# Predictions of a model fitted to DFT (not first-principles results)

When ErCrB4 (Pbam) is calculated with ML-r²SCAN, the bulk elastic modulus is 214 GPa.